Machine-learning estimates, not calculations

V₂C (010) on top of TiGa₃ (101) was studied in surrogate r²SCAN+rVV10, where its interfacial work of separation equals 4.14 J m-2. Li₃Sb (111) on top of TlSe (100) was studied in surrogate r²SCAN+rVV10, where its interfacial work of separation equals 0.81 J m-2. MgAu (100) on top of SrSn (111) was studied in surrogate r²SCAN+rVV10, where its interfacial work of separation equals 1.6 J m-2. Pnma IrGe(001) on R-3m Ba3P2O8(01-15) was studied in surrogate r²SCAN+rVV10 (remark: this method failed a lab check: work of separation), where its interfacial work of separation equals 0.84 J m-2. Sr₃GaN₃ (0001) on top of BiI₃ (0001) was studied in surrogate r²SCAN+rVV10, where its interfacial work of separation equals 0.49 J m-2. I4/mmm Pt2Si(112) on P6/mmm NdGa2(0001) was studied in surrogate r²SCAN+rVV10, where its interfacial work of separation equals 3.26 J m-2. PtTe₂ (0001) on top of BaSe₃ (101) was studied in surrogate r²SCAN+rVV10 (remark: this method failed a lab check: work of separation), where its interfacial work of separation equals 0.39 J m-2. Within surrogate r²SCAN+rVV10, Im-3m W(110) on Fm-3m Mg2Si(110) (remark: this method failed a lab check: work of separation) is found to have an interfacial work of separation of 3.41 J m-2. Fd-3m YRh2(100) on Fm-3m HfN(100) was studied in surrogate r²SCAN+rVV10, where its interfacial work of separation equals 2.81 J m-2. Within surrogate r²SCAN+rVV10, CoGe₂ (201) on top of Zr₅Si₃ (101̄0) is found to have an interfacial work of separation of 3.48 J m-2. Within surrogate r²SCAN+rVV10, CuTe (001) on top of LaMg (110) is found to have an interfacial work of separation of 1.74 J m-2. P63/mmc Hf(10-11) on P4/mmm BaNb4O6(001) was studied in surrogate r²SCAN+rVV10, where its interfacial work of separation equals 2.82 J m-2. Within surrogate r²SCAN+rVV10, Ag (111) on top of KAlF₄ (102) (remark: this method failed a lab check: work of separation) is found to have an interfacial work of separation of 0.25 J m-2. Within surrogate r²SCAN+rVV10, Im-3m V(111) on I4/mmm PbF4(001) (remark: this method failed a lab check: work of separation) is found to have an interfacial work of separation of 6.9 J m-2. Within surrogate r²SCAN+rVV10, ZrGe (001) on top of Ru₇B₃ (101̄0) is found to have an interfacial work of separation of 3.52 J m-2. Within surrogate r²SCAN+rVV10, A15 W (110) on top of Nb (100) is found to have an interfacial work of separation of 5.28 J m-2. ThRh₃ (110) on top of body-centered cubic W (110) was studied in surrogate r²SCAN+rVV10, where its interfacial work of separation equals 5.12 J m-2. Ta₂Si (101) on top of hexagonal NbN (101̄0) was studied in surrogate r²SCAN+rVV10, where its interfacial work of separation equals 3.65 J m-2. Ta₂GaC (0001) on top of cubic ZrO₂ (111) was studied in surrogate r²SCAN+rVV10 (remark: this method failed a lab check: work of separation), where its interfacial work of separation equals 2.08 J m-2. Within surrogate r²SCAN+rVV10, Ag (111) on top of Fe (110) is found to have an interfacial work of separation of 2.78 J m-2. Within surrogate r²SCAN+rVV10, orthorhombic CaSnO₃ (010) on top of LiCoO₂ (101̄4) is found to have an interfacial work of separation of 2.2 J m-2. Ir (100) on top of SrHg (110) was studied in surrogate r²SCAN+rVV10, where its interfacial work of separation equals 3.27 J m-2. Within surrogate r²SCAN+rVV10, LiC (011) on top of Ba₂HfS₄ (001) is found to have an interfacial work of separation of 0.48 J m-2. Within surrogate r²SCAN+rVV10, Ru (101̄0) on top of AlF₃ (112̄0) (remark: this method failed a lab check: work of separation) is found to have an interfacial work of separation of 0.62 J m-2. Within surrogate r²SCAN+rVV10, ScPt₃ (100) on top of hexagonal NbN (101̄0) is found to have an interfacial work of separation of 3.41 J m-2. the aluminium diboride-type ScB₂ (101̄1)–Au (111) interface was studied in surrogate r²SCAN+rVV10 (remark: this method has passed no lab check, and failed one on pairs that react), where its interfacial work of separation equals 2.69 J m-2. P213 RhSi(100) on F-43m InSb(100) was studied in surrogate r²SCAN+rVV10 (remark: this method failed a lab check: work of separation), where its interfacial work of separation equals 1.44 J m-2. NbFeSb (100) on top of Ba₂CaWO₆ (110) was studied in surrogate r²SCAN+rVV10, where its interfacial work of separation equals 1.87 J m-2. P63/mmc MoTe2(0001) on Fd-3m ZnRh2O4(111) was studied in surrogate r²SCAN+rVV10, where its interfacial work of separation equals 1.05 J m-2. Within surrogate r²SCAN+rVV10, Zr₂Ni (110) on top of KF (100) (remark: this method failed a lab check: work of separation) is found to have an interfacial work of separation of 0.86 J m-2. Within surrogate r²SCAN+rVV10, TiB (001) on top of WB₂ (101̄2) is found to have an interfacial work of separation of 3.95 J m-2. Within surrogate r²SCAN+rVV10, the N-terminated ε-Fe2N-type Ta₂N (0001)–Ti (0001) interface (remark: this method has passed no lab check, and failed one on pairs that react) is found to have an interfacial work of separation of 5.63 J m-2.